- (ZnO)0.677(SnO2)0.174(SiO2)0.123(In2O3)0.026 glass: ML-r2SCAN+rVV10 (remark: a learned potential made the glass) Young's modulus 100 GPa
- Ge12Te33Se55 glass: ML-r2SCAN+rVV10 (remark: a learned potential made the glass) Young's modulus 15.7 GPa
- Mg0.52Hf0.48O1.151N0.219 glass: ML-r2SCAN+rVV10 (remark: a learned potential made the glass) Young's modulus 142 GPa
- amorphous Cu71P17Fe12 oxide: ML-r2SCAN+rVV10 (remark: a learned potential made the glass) Young's modulus 70 GPa
- amorphous Si33Ca23Ba23Al21 oxide: ML-r2SCAN+rVV10 (remark: a learned potential made the glass) Young's modulus 65 GPa
- W65B22N13 glass: ML-r²SCAN (remark: a learned potential made the glass; the modulus is about 15% above a fully relaxed glass's) Young's modulus 267 GPa
- Ag6P31Te13Se50 glass: ML-r2SCAN+rVV10 (remark: a learned potential made the glass) Young's modulus 19.2 GPa
- Al0.72B0.28O0.659N0.561 glass: ML-r2SCAN+rVV10 (remark: a learned potential made the glass) Young's modulus 172 GPa
- Si58H42 glass (at.%, 1.836 g/cc): ML-r2SCAN+rVV10 (remark: a learned potential made the glass) Young's modulus 53 GPa
- (P2O5)0.439(WO3)0.561 glass: ML-r2SCAN+rVV10 (remark: a learned potential made the glass) Young's modulus 43.1 GPa
- amorphous Lu69B31: ML-r²SCAN (remark: a learned potential made the glass; the modulus is about 15% above a fully relaxed glass's) Young's modulus 69 GPa
- (Ta2O5)0.266(TiO2)0.405(HfO2)0.329 glass: ML-r2SCAN+rVV10 (remark: a learned potential made the glass) Young's modulus 111 GPa